Formula  Functional  Remark  Conduction band step from the first layer to the second layer [eV]
In₀.₅Al₀.₁₂₅Ga₀.₃₇₅As/In₀.₃₁₂₅Al₀.₅Ga₀.₁₈₇₅As₀.₆₂₅P₀.₃₇₅ heterojunction grown on InP(001)  ML-HSE06 + SOC  this method failed a lab check  0.59
Hg0.4375Mg0.5625S0.5Se0.5/InAs0.3125P0.6875 on In0.8125Ga0.1875P(110)  ML-HSE06 + SOC  this method failed a lab check  0.17
In₀.₄₃₇₅Al₀.₅₆₂₅As₀.₇₅P₀.₂₅/GaAsSb (68.75% Sb) heterojunction grown on InP(001)  ML-HSE06 + SOC  this method failed a lab check  -0.10
AlGaAs (12.5% Al)/AlGaAs (43.75% Al) heterojunction grown on GaAs(110)  ML-HSE06 + SOC  this method failed a lab check  0.28
InP/InAlAs (43.75% In) heterojunction grown on InAs(001)  ML-HSE06 + SOC  this method failed a lab check  0.25
InAlAs (43.75% In)/AlGaP (56.25% Al) heterojunction grown on InP(001)  ML-HSE06 + SOC  this method failed a lab check  -0.25
GaAsP (6.25% P)/In₀.₁₈₇₅Ga₀.₈₁₂₅As₀.₄₃₇₅P₀.₅₆₂₅ heterojunction grown on InAs(110)  ML-HSE06 + SOC  this method failed a lab check  0.16
In₀.₂₅Al₀.₇₅P₀.₄₃₇₅Sb₀.₅₆₂₅/InGaP (75% In) heterojunction grown on InAs₀.₁₂₅P₀.₈₇₅(001)  ML-HSE06 + SOC  this method failed a lab check  -0.53
GaAsSb (31.25% Sb)/In₀.₅Al₀.₅As₀.₃₇₅P₀.₆₂₅ heterojunction grown on InP(001)  ML-HSE06 + SOC  this method failed a lab check  0.42
Al0.875Ga0.125Sb/Al0.625Ga0.375Sb on GaSb(001)  ML-HSE06 + SOC  this method failed a lab check  0.01
InGaAs (43.75% In)/InAlAs (56.25% In) heterojunction grown on In₀.₂₅Al₀.₇₅As(001)  ML-HSE06 + SOC  this method failed a lab check  0.39
In₀.₃₁₂₅Al₀.₅Ga₀.₁₈₇₅As/InP heterojunction grown on GaAs(001)  ML-HSE06 + SOC  this method failed a lab check  -0.36
ZnSSe (12.5% Se)/Zn₀.₅₆₂₅Mg₀.₄₃₇₅S₀.₆₂₅Se₀.₃₇₅ heterojunction grown on GaAs(001)  ML-HSE06 + SOC  this method failed a lab check  0.13
InAs/InAlAs (68.75% In) heterojunction grown on InP(001)  ML-HSE06 + SOC  this method failed a lab check  0.44
InP/InAlAs (68.75% In) heterojunction grown on InAs(001)  ML-HSE06 + SOC  this method failed a lab check  -0.06
InAlP (18.75% In)/ZnSSe (81.25% Se) heterojunction grown on GaAs(110)  ML-HSE06 + SOC  this method failed a lab check  -0.04
Cd₀.₄₃₇₅Mg₀.₅₆₂₅S₀.₈₇₅Te₀.₁₂₅/InAlAs (43.75% In) heterojunction grown on InP(001)  ML-HSE06 + SOC  this method failed a lab check  0.09
In₀.₉₃₇₅Al₀.₀₆₂₅As₀.₈₇₅Sb₀.₁₂₅/AlGaSb (68.75% Al) heterojunction grown on In₀.₆₂₅Al₀.₃₇₅As(001)  ML-HSE06 + SOC  this method failed a lab check  1.05
GaP/InAlP (6.25% In) heterojunction grown on InP(001)  ML-HSE06 + SOC  this method failed a lab check  -0.03
InGaAs (68.75% In)/InAs heterojunction grown on Al₀.₃₇₅Ga₀.₆₂₅As(001)  ML-HSE06 + SOC  this method failed a lab check  -0.09
Hg₀.₂₅Mg₀.₇₅S₀.₄₃₇₅Se₀.₅₆₂₅/In₀.₃₇₅Ga₀.₆₂₅As₀.₈₇₅Sb₀.₁₂₅ heterojunction grown on Ge(110)  ML-HSE06 + SOC  this method failed a lab check  -0.10
In₀.₁₂₅Ga₀.₈₇₅As₀.₃₇₅Sb₀.₆₂₅/GaPSb (62.5% Sb) heterojunction grown on InP(110)  ML-HSE06 + SOC  this method failed a lab check  0.15
Al₀.₃₇₅Ga₀.₆₂₅As₀.₄₃₇₅Sb₀.₅₆₂₅/GaAsSb (62.5% Sb) heterojunction grown on InP(110)  ML-HSE06 + SOC  this method failed a lab check  -0.28
InGaSb (18.75% In)/InGaSb (6.25% In) heterojunction grown on InP(001)  ML-HSE06 + SOC  this method failed a lab check  0.07
GaAs/InAlP (6.25% In) heterojunction grown on GaAs(001)  ML-HSE06 + SOC  this method failed a lab check  -0.27
InAlAs (50% In)/In₀.₁₈₇₅Al₀.₃₁₂₅Ga₀.₅Sb heterojunction grown on AlAs(001)  ML-HSE06 + SOC  this method failed a lab check  0.01
In₀.₁₂₅Ga₀.₈₇₅As₀.₁₈₇₅P₀.₈₁₂₅/Al₀.₆₈₇₅Ga₀.₃₁₂₅As₀.₈₇₅P₀.₁₂₅ heterojunction grown on Al₀.₉₃₇₅Ga₀.₀₆₂₅P(001)  ML-HSE06 + SOC  this method failed a lab check  -0.33
MgSSe (50% Se)/Ge heterojunction grown on GaSb(110)  ML-HSE06 + SOC  this method failed a lab check  -1.06
InGaP (56.25% In)/In₀.₀₆₂₅Al₀.₂₅Ga₀.₆₈₇₅P heterojunction grown on GaAs(001)  ML-HSE06 + SOC  this method failed a lab check  -0.08
ZnSe/GaSb heterojunction grown on GaSb(001)  ML-HSE06 + SOC  this method failed a lab check  0.35
InGaAs (50% In)/In₀.₅₆₂₅Al₀.₂₅Ga₀.₁₈₇₅P heterojunction grown on In₀.₂₅Al₀.₇₅As(001)  ML-HSE06 + SOC  this method failed a lab check  0.66
SiGe (28.125% Ge)/ZnCdS (43.75% Zn) heterojunction grown on Si₀.₅Ge₀.₅(001)  ML-HSE06 + SOC  this method failed a lab check  -0.05